Machine-learning estimates, not calculations

{"formula": "monoclinic HfO₂", "case": "Kᵢ–La_Hf complex", "xc": "estimated HSE06 hybrid DFT", "remark": "shallow levels aren't counted", "(0/+) charge transition level above the VBM [eV]": 0.59}
{"formula": "monoclinic ZrO2", "sg": "P21/c", "case": "W on Zr's site next to interstitial Cl", "xc": "surrogate HSE06 hybrid DFT", "binding energy (neutral pair from neutral constituents, positive means attraction) [eV]": 0.53}
{"formula": "α-quartz SiO₂", "case": "Naᵢ–Kᵢ complex", "xc": "ML-HSE06 hybrid DFT", "binding energy (Kᵢ• + Naᵢ• → (Kᵢ–Naᵢ)••, positive means attraction) [eV]": -0.96}
{"formula": "4H-SiC", "case": "Coᵢ–B_Si complex", "xc": "ML-estimated HSE06 hybrid DFT", "binding energy (E_F at the VBM, positive means attraction) [eV]": 1.9}
{"formula": "α-Al2O3", "sg": "R-3c", "case": "Na on Al's site next to Te on O's site", "xc": "estimated HSE06 hybrid DFT", "remark": "shallow levels aren't counted", "(2−/−) charge transition level above the VBM [eV]": 3.33}
{"formula": "wurtzite AlN", "case": "Sr_Al–La_Al complex", "xc": "ML-HSE06 hybrid DFT", "binding energy (La_Al× + Sr_Al• → (La_Al–Sr_Al)•, positive means attraction) [eV]": 0.38}
{"formula": "bixbyite In₂O₃", "case": "S_O–S_O complex", "xc": "estimated HSE06 hybrid DFT", "binding energy (S_O× + S_O•• → (S_O–S_O)••, positive means attraction) [eV]": 1.04}